Estimates for ideal, clean interfaces

Within surrogate r2SCAN+rVV10, the cubic Co$_2$MnGa (100)/tetragonal SrMoO$_4$ (001) interface (remark: this method failed a lab check: work of separation) is found to have a work of separation of 1.6 J/m². the interface between Sr (111) and rhenium trioxide-type ReO$_3$ (110) was studied in surrogate r2SCAN+rVV10 (remark: this method has passed no lab check, and failed one on pairs that react), where its work of separation equals 2.6 J/m². Within surrogate r2SCAN+rVV10, Fm-3m ErSb(100) on Fm-3m RbH(100) (remark: this method failed a lab check: work of separation) is found to have a work of separation of 0.6 J/m². the tetragonal Gd$_2$BiO$_2$ (001)/cubic V$_3$Sn (100) interface was studied in surrogate r2SCAN+rVV10, where its work of separation equals 2.8 J/m².